Approximate values from a learned model for possibly hypothetical materials.

With ML-GW (G0W0 from r2SCAN), we obtain for Na2BaTe2 (Pbam) a predicted energy band gap of 3.6 eV. With ML-HSE06, we obtain for Sr2CaPr2NdTe6 (Imm2) (remark: 4f levels left out) a predicted energy band gap of 0.0 eV.